Estimates for ideal, clean interfaces

LaB6(111)/Ti3O(0001) by ML-r2SCAN+rVV10 → ideal work of separation 3.32 J/m²
Fm-3m ThO2(110) on I41/a SrMoO4(001) by ML-r2SCAN+rVV10 → ideal work of separation 1 J/m²
CaZn2As2(0001)/RbN3(100) by ML-r2SCAN+rVV10 → ideal work of separation 0.5 J/m²
LaS(100)/Ta4N5(100) by ML-r2SCAN+rVV10 → ideal work of separation 1.87 J/m²
Pbcn V2C(110) on Fm-3m LaN(100) by ML-r2SCAN+rVV10 (remark: this method failed a lab check: work of separation) → ideal work of separation 2.8 J/m²
Fm-3m Cu(100) on P-4m2 InGaSb2(112) [zincblende (110)] by ML-r2SCAN+rVV10 (remark: this method failed a lab check: work of separation) → ideal work of separation 1.68 J/m²
Pm-3m PrCd(100) on Pm-3n Nb3Sn(111) by ML-r2SCAN+rVV10 → ideal work of separation 2.71 J/m²
Sn(101)/Ga4GeO8(20-1) by ML-r2SCAN+rVV10 (remark: this method failed a lab check: work of separation) → ideal work of separation 0.64 J/m²
Ti6O(0001)/TbN(100) by ML-r2SCAN+rVV10 (remark: this method failed a lab check: work of separation) → ideal work of separation 3.34 J/m²
P6/mmm NbAu2(11-20) on C2/m TiO(20-1) by ML-r2SCAN+rVV10 → ideal work of separation 2.87 J/m²
F-43m GaN(110) on Fd-3m Si(100) by ML-r2SCAN+rVV10 → ideal work of separation 2.4 J/m²
Ti5Se4(110)/MgPd(110) by ML-r2SCAN+rVV10 → ideal work of separation 1.26 J/m²
P3112 V6C5(0001) on P63/mmc C(0001) by ML-r2SCAN+rVV10 → ideal work of separation 0.42 J/m²
I4/mcm Zr2Ni(110) on F-43m TmNiSb(100) by ML-r2SCAN+rVV10 (remark: this method failed a lab check: work of separation) → ideal work of separation 3.09 J/m²
NbP(001)/TaAs2(10-1) by ML-r2SCAN+rVV10 → ideal work of separation 3.08 J/m²
Ni3Ge(111)/Ho(0001) by ML-r2SCAN+rVV10 → ideal work of separation 3.5 J/m²
Pm-3m HfIr3(110) on Cmc21 BaZnF4(110) by ML-r2SCAN+rVV10 (remark: this method failed a lab check: work of separation) → ideal work of separation 2.14 J/m²
Al3Sc(111) deposited on FeB-structured ZrSi(210) by ML-r2SCAN+rVV10 (remark: this method has passed no lab check, and failed one on pairs that react) → ideal work of separation 2.51 J/m²
Pd(111) deposited on γ-LiAlO2-structured LiAlO2(100) by ML-r2SCAN+rVV10 (remark: this method failed a lab check: a work of adhesion's change between two substrates) → ideal work of separation 0.73 J/m²
P42/nmc HgI2(001) on I-42d CuGaTe2(110) by ML-r2SCAN+rVV10 → ideal work of separation 0.24 J/m²
Nb4AlC3(0001)/CrBr3(0001) by ML-r2SCAN+rVV10 (remark: this method failed a lab check: work of separation) → ideal work of separation 0.74 J/m²
R-3m NaTmS2(10-14) on Fm-3m Li2S(110) by ML-r2SCAN+rVV10 → ideal work of separation 0.67 J/m²
Co(0001) on VSi2(11−21) (C40 structure) by ML-r2SCAN+rVV10 (remark: this method has passed no lab check, and failed one on pairs that react) → ideal work of separation 4.57 J/m²
CoGe2(110)/cubic CdS(100) by ML-r2SCAN+rVV10 (remark: this method failed a lab check: work of separation) → ideal work of separation 1.94 J/m²